Within ML-DFT-r2SCAN, a neutral O monovacancy in Li3AlCo3HO8 in P2_1 (O-rich) is found to have a formation energy of 3.4 eV.

A neutral Ag vacancy in Rb5AgP2 in P63/mmc (Ag-rich) was studied in ML-DFT-r2SCAN, where its formation energy equals 1.3 eV.

A neutral S monovacancy in ordered Sb2Se1.5S1.5 in P2_1/m (S-rich) was studied in ML-r²SCAN+rVV10, where its formation energy equals 1.6 eV.

A neutral S monovacancy in Rb3Ba2US6 in C2/m (S-rich) was studied in ML-r²SCAN+rVV10, where its formation energy equals 3.8 eV.

A neutral Nb vacancy in Nb2MnBi2 in P4/mbm (Nb-rich) was studied in ML-DFT-r2SCAN, where its formation energy equals 0.5 eV.

A neutral C monovacancy in ZrC in Fm-3m (C-rich) was studied in ML-DFT-r2SCAN, where its formation energy equals 1.1 eV.

A neutral Sn monovacancy in Ca2Ag2Sn3 in Cmcm (Sn-rich) was studied in ML-r²SCAN+rVV10, where its formation energy equals 1.3 eV.

Within ML-DFT-r2SCAN, a neutral In vacancy in Sr5In9 in R-3m (In-rich) is found to have a formation energy of 1.0 eV.

A neutral O monovacancy in MgTiO3 in Ibca (O-rich) was studied in ML-r²SCANh, where its formation energy equals 6.0 eV.

A neutral Sn monovacancy in AlSnTaO6 in P-42_1m (Sn-rich) was studied in ML-DFT-r2SCAN, where its formation energy equals 11.0 eV.

A neutral N monovacancy in MnAl3N4 in P-43m (N-rich) was studied in ML-DFT-r2SCAN, where its formation energy equals 2.3 eV.

A neutral I monovacancy in AuI3 in P2_1/c (I-rich) was studied in ML-r²SCAN+rVV10, where its formation energy equals 1.0 eV.

A neutral Al monovacancy in CaAlBiMo in R3m (Al-rich) was studied in ML-r²SCAN+rVV10, where its formation energy equals 1.8 eV.

Within ML-DFT-HSE06, a neutral O monovacancy in HgZnNb2O7 in Imma (O-rich) is found to have a formation energy of 1.9 eV.

A neutral Ta vacancy in TaPt3 in I4/mmm (Ta-rich) was studied in ML-DFT-r2SCAN, where its formation energy equals 3.6 eV.

A neutral Sn monovacancy in Nb4SnB2S in P-6m2 (Sn-rich) was studied in ML-DFT-r2SCAN, where its formation energy equals 1.7 eV.

A neutral Ni monovacancy in WNiPd in Pmmn (Ni-rich) was studied in ML-DFT-r2SCAN, where its formation energy equals 2.2 eV.

A neutral B vacancy in Ca2FeRu3B4 in P-4m2 (B-rich) was studied in ML-DFT-r2SCAN, where its formation energy equals 2.3 eV.

A neutral O monovacancy in Mg3SbO6 in R-3 (O-rich) was studied in ML-DFT-r2SCAN, where its formation energy equals -0.2 eV.

A neutral Mg monovacancy in SrAc2Mg2Zn2Ge2 in C2/m (Mg-rich) was studied in ML-DFT-r2SCAN, where its formation energy equals 1.0 eV.

Within ML-DFT-r2SCAN, a neutral N monovacancy in Ca2PaN3 in C2/c (N-rich) is found to have a formation energy of 4.1 eV.

Within ML-DFT-r2SCAN, a neutral Er monovacancy in CaRhEr2 in Cmcm (Er-rich) is found to have a formation energy of 2.3 eV.

Within ML-r²SCAN+U, a neutral Cu vacancy in LuCuO3 in Cmc21 (Cu-rich) is found to have a formation energy of 3.7 eV.

Within ML-DFT-r2SCAN, a neutral Hf monovacancy in Y2HfMgZr2W6 in R-3m (Hf-rich) is found to have a formation energy of 3.7 eV.

A neutral Nb monovacancy in NbPd3 in Pm-3m (Nb-rich) was studied in ML-DFT-r2SCAN, where its formation energy equals 0.1 eV.

Within ML-DFT-r2SCAN, a neutral Ba monovacancy in BaSnS3 in Pnma (Ba-rich) is found to have a formation energy of 7.2 eV.

Within ML-DFT-r2SCAN, a neutral In vacancy in Sr3In2O6 in I4/mmm (In-rich) is found to have a formation energy of 6.7 eV.

A neutral S vacancy in Mn2Sc2S5 in I41/amd (S-rich) was studied in ML-r²SCAN+rVV10, where its formation energy equals 3.9 eV.

A neutral In monovacancy in InSe2 in R3m (In-rich) was studied in ML-r²SCAN+rVV10, where its formation energy equals 3.0 eV.

Within ML-DFT-r2SCAN, a neutral P monovacancy in MgZr4(PO4)6 in R-3 (P-rich) is found to have a formation energy of 13.2 eV.

Within ML-r²SCAN+rVV10, a neutral K vacancy in KNa3Al4Si4O16 in P21 (K-rich) is found to have a formation energy of 5.7 eV.

A neutral O monovacancy in MgCoGeO4 in Imma (O-rich) was studied in ML-DFT-r2SCAN, where its formation energy equals 4.8 eV.